Surrogate-model predictions

* Fm-3m KF(100) on I-4 ZnGa2Se4(100): ML-r2SCAN+rVV10 work of separation W$_{sep}$ 0.19 J m⁻²
* hexagonal Y$_5$Ge$_3$ (0001)/hexagonal WSe$_2$ (0001) stack: ML-r2SCAN+rVV10 (remark: this method failed a lab check: work of separation) work of separation W$_{sep}$ 1.09 J m⁻²
* cubic Ir (100)/cubic NiMnSb (110) stack: ML-r2SCAN+rVV10 work of separation W$_{sep}$ 4.29 J m⁻²
* orthorhombic FeB (210)/cubic FeNi$_3$ (100) stack: ML-r2SCAN+rVV10 work of separation W$_{sep}$ 4.51 J m⁻²
* cubic AgI (110)/cubic PtP$_2$ (110) stack: ML-r2SCAN+rVV10 work of separation W$_{sep}$ 0.67 J m⁻²
* tetragonal La$_2$BiO$_2$ (101)/monoclinic Cu$_2$SnS$_3$ (010) stack: ML-r2SCAN+rVV10 (remark: this method failed a lab check: work of separation) work of separation W$_{sep}$ 1.52 J m⁻²
* Cu(110) [Fm-3m]/Cs₂PtCl₆(110) [Fm-3m] junction: ML-r2SCAN+rVV10 (remark: this method failed a lab check: work of separation) work of separation W$_{sep}$ 0.61 J m⁻²
* Fm-3m YB12(110) on Fd-3m Lu2Sn2O7(110): ML-r2SCAN+rVV10 (remark: this method failed a lab check: work of separation) work of separation W$_{sep}$ 2.19 J m⁻²
* P-3m1 PtSe2(0001) on P63/mmc Be(0001): ML-r2SCAN+rVV10 work of separation W$_{sep}$ 0.49 J m⁻²
* Pmmn Cu3Al(001) on Cmcm Ca3VN3(001): ML-r2SCAN+rVV10 (remark: this method failed a lab check: work of separation) work of separation W$_{sep}$ 1.98 J m⁻²
* P4/nmm PrOI(001) on P-3m1 La2O2S(0001): ML-r2SCAN+rVV10 work of separation W$_{sep}$ 0.22 J m⁻²
* cubic Nb$_3$Au (110)/hexagonal V$_2$GaC (0001) stack: ML-r2SCAN+rVV10 work of separation W$_{sep}$ 4.86 J m⁻²